{"formula": "Mn2VAl", "sg": "#225", "case": "neutral Al vacancy defect, Al-rich", "xc": "ML-DFT-r2SCAN", "formation energy [eV]": 3.02}